Estimated by a model fitted to DFT

Cmcm CsCuO(010) on Pnma SrCaSi(100) by ML-predicted r²SCAN+rVV10 → work of separation (WoS) 0.88 J/m^2
disilicon dinitride oxide (100) with a lithium peroxide (0001) overlayer by ML-predicted r²SCAN+rVV10 → work of separation (WoS) 1.08 J/m^2
nickel monosilicide (111) with a tantalum (110) overlayer by ML-predicted r²SCAN+rVV10 (remark: this method has passed no lab check, and failed one on pairs that react) → interfacial cleavage energy 4.45 J/m^2
F-43m ZnS(110) on I-42d ZnGeP2(110) by ML-predicted r²SCAN+rVV10 → work of separation (WoS) 1.55 J/m^2
magnesium germanium arsenide (001) with an yttrium phosphide (100) overlayer by ML-predicted r²SCAN+rVV10 (remark: this method failed a lab check: work of separation) → work of separation (WoS) 1.34 J/m^2
Ga(010) on Nb2O5(100) (B-type pentoxide structure) by ML-predicted r²SCAN+rVV10 (remark: this method failed a lab check: a work of adhesion's change between two substrates) → interfacial cleavage energy 0.74 J/m^2
copper germanium selenide (010) with a magnesium silicide (110) overlayer by ML-predicted r²SCAN+rVV10 → work of separation (WoS) 1.3 J/m^2
CuRhO2 (10-14) with an indium antimonide (110) overlayer by ML-predicted r²SCAN+rVV10 → work of separation (WoS) 1.6 J/m^2
Im-3m Mo(100) on I-43d Cu15Si4(100) by ML-predicted r²SCAN+rVV10 → work of separation (WoS) 4.15 J/m^2
gallium telluride (20-1) with a scandium monosulfide (100) overlayer by ML-predicted r²SCAN+rVV10 (remark: this method failed a lab check: work of separation) → work of separation (WoS) 0.4 J/m^2
O-terminated PtCoO2 (0001) with a cadmium (0001) overlayer by ML-predicted r²SCAN+rVV10 (remark: this method has passed no lab check, and failed one on pairs that react) → interfacial cleavage energy 2.37 J/m^2
Im-3m V(110) on Fd-3m ZrW2(110) by ML-predicted r²SCAN+rVV10 → work of separation (WoS) 5.11 J/m^2
RbHoS2 (11-20) with a Ti2AlC (0001) overlayer by ML-predicted r²SCAN+rVV10 (remark: this method failed a lab check: work of separation) → work of separation (WoS) 1.75 J/m^2
perovskite calcium stannate (010) with a ditantalum boride (001) overlayer by ML-predicted r²SCAN+rVV10 (remark: this method failed a lab check: work of separation) → work of separation (WoS) 4.11 J/m^2
ferroelectric orthorhombic zirconia (100) with a cadmium diphosphide (010) overlayer by ML-predicted r²SCAN+rVV10 → work of separation (WoS) 0.62 J/m^2
rubidium telluride (110) with a praseodymium oxyiodide (001) overlayer by ML-predicted r²SCAN+rVV10 → work of separation (WoS) 0.16 J/m^2
HoNiSb (110) with an Y5Ge3 (10-10) overlayer by ML-predicted r²SCAN+rVV10 (remark: this method failed a lab check: work of separation) → work of separation (WoS) 2.26 J/m^2
zinc germanium arsenide (110) with a BaMoO3 (110) overlayer by ML-predicted r²SCAN+rVV10 (remark: this method failed a lab check: work of separation) → work of separation (WoS) 1.1 J/m^2
ZrNi3 (10-10) with a rhodium (110) overlayer by ML-predicted r²SCAN+rVV10 → work of separation (WoS) 4.75 J/m^2
β-silicon nitride-structured silicon nitride (0001) with a rhodium (111) overlayer by ML-predicted r²SCAN+rVV10 (remark: this method failed its lab check) → interfacial cleavage energy 2.71 J/m^2
Pa-3 PtAs2(110) on Fm-3m BaF2(110) by ML-predicted r²SCAN+rVV10 → work of separation (WoS) 0.47 J/m^2
silica (101) [I-42d] with a TlAgTe (001) overlayer by ML-predicted r²SCAN+rVV10 → work of separation (WoS) 1.78 J/m^2
potassium cuprate(III) (110) with an YMg (111) overlayer by ML-predicted r²SCAN+rVV10 (remark: this method failed a lab check: work of separation) → work of separation (WoS) 3.92 J/m^2
indium fluoride (10-14) with a tetragonal hafnium oxide (001) overlayer by ML-predicted r²SCAN+rVV10 → work of separation (WoS) 1.84 J/m^2
bismuth selenide (0001) with a magnesium iodide (0001) overlayer by ML-predicted r²SCAN+rVV10 → work of separation (WoS) 0.23 J/m^2
Pm-3m LaB6(111) on P63/mmc Ti(0001) by ML-predicted r²SCAN+rVV10 → work of separation (WoS) 4.07 J/m^2
indium bismuthide (001) with a tantalum arsenide (103) overlayer by ML-predicted r²SCAN+rVV10 → work of separation (WoS) 0.66 J/m^2
zirconium dihydride (112) with an Ir3Si (101) overlayer by ML-predicted r²SCAN+rVV10 → work of separation (WoS) 3.35 J/m^2
Ba2BiSbO6 (01-12) with a magnesium selenide (100) overlayer by ML-predicted r²SCAN+rVV10 → work of separation (WoS) 0.69 J/m^2
silver hexafluoroantimonate (100) with a V3Ge (100) overlayer by ML-predicted r²SCAN+rVV10 (remark: this method failed a lab check: work of separation) → work of separation (WoS) 2.04 J/m^2
tungsten monoboride (110) with a nickel (001) overlayer by ML-predicted r²SCAN+rVV10 (remark: this method has passed no lab check, and failed one on pairs that react) → interfacial cleavage energy 4.32 J/m^2
4H silicon carbide (0001)B with a scandium chloride (0001) overlayer by ML-predicted r²SCAN+rVV10 → work of separation (WoS) 0.38 J/m^2